Machine-learning estimates, not calculations

Formula & Functional & Remark & Work of separation W$_{sep}$ [J/m2] \\
\hline
film of CoPt(100) on Mo$_2$B(001) & surrogate r2SCAN+rVV10 & - & 4.99 \\
film of ZrTe$_2$(0001) on CaAl$_4$O$_7$(100) & surrogate r2SCAN+rVV10 & this method failed a lab check: work of separation & 0.31 \\